Estimated by a model fitted to DFT

zinc-blende BAs, nearest-neighbour pair of Cl occupying one As site and Cl at a site normally held by As
functional: ML-HSE06
remark: shallow levels aren't counted
charge transition level (+2/+1) below the conduction band minimum: 0.93 eV

wurtzite GaN, O_int(-2)
functional: ML-HSE06
migration barrier: 1.7 eV